K₂Na₆SeN₂ (space group P6̄2c), sodium-site titanium (TiNa) by ML-HSE06 hybrid DFT (remark: further charges may be stable) → (0/−1) charge transition level above the VBM 1.87 eV
Al₀.₃₁₂₅Ga₀.₆₈₇₅As₀.₄₃₇₅P₀.₅₆₂₅/ZnSSe (50% Se) interface on GaAs(001) by ML-HSE06 + SOC (remark: this method failed a lab check) → conduction-band offset (ZnS₀.₅Se₀.₅ minus Al₀.₃₁₂₅Ga₀.₆₈₇₅As₀.₄₃₇₅P₀.₅₆₂₅) -0.09 eV
a-Si₀.₆Be₀.₄O₁.₆ on Si by ML-r2SCAN with hybrid band edges (remark: a learned potential made the glass; this method failed a lab check) → ΔE_c (barrier for electrons) 2.87 eV
crystalline Cu₃W gate electrode on a-HfSiO₄ by ML-r2SCAN meta-GGA (remark: a learned potential made the glass; this method failed a lab check) → effective work function 4.34 eV
LiMgSnF₇ (space group Cm) by ML-r2SCAN+U → predicted bandgap energy 5.68 eV
Sr₂GaSbO₆ (space group I4/m), strontium-site dysprosium (DySr), in the growth that favours it most by ML-r2SCAN with HSE06 band edges (remark: further charges may be stable) → midgap formation energy 0.00 eV
HfCr₃O₆ (space group R3) by ML-r2SCAN meta-GGA → bulk modulus 221 GPa
Sr(111)–IrO₂(100) interface by ML-r2SCAN+rVV10 (remark: this method failed a lab check) → separation work 3.99 J/m^2
Ba3TcBiAs2WO14 (space group C2/m) by ML-r2SCAN+U → m_h* 9.3 mₑ
NaTa₀.₂₅Sb₀.₇₅O₃/SrZr₀.₇₅Hf₀.₂₅O₃ interface on NdScO₃(001) by an ML model of a dielectric-dependent hybrid + SOC (remark: this method failed a lab check) → conduction-band offset (SrZr₀.₇₅Hf₀.₂₅O₃ minus NaTa₀.₂₅Sb₀.₇₅O₃) 2.46 eV
non-crystalline Sn₀.₅Ga₀.₄₃Zn₀.₀₇O₁.₇₁₅ by ML-r2SCAN+rVV10 (remark: a learned potential made the glass) → E-modulus 128 GPa
crystalline WZrC₂ gate electrode on a-HfO₂, interfacial oxygen 2 nm⁻² by ML-r2SCAN meta-GGA (remark: a learned potential made the glass) → ideal work of separation with unrelaxed surfaces 3.42 J/m^2
I4/mcm Fe2B(101) on Pnma NdGaO3(110) by ML-r2SCAN+rVV10 (remark: this method failed a lab check) → ideal work of separation (W_sep) 1.87 J/m^2
Ga(010)–Ti-terminated Ti₂AlN(0001) interface by ML-r2SCAN+rVV10 (remark: this method failed a lab check) → separation work 3.78 J/m^2
TmTa3O9 (space group C2/m), (201) surface, from the bulk band edges by ML-r2SCAN meta-GGA (remark: 4f levels left out) → valence band maximum below the vacuum level 7.43 eV
RbCo₂O₄ (space group P2/m) by ML-r2SCAN+U → CBM effective mass 4.8 mₑ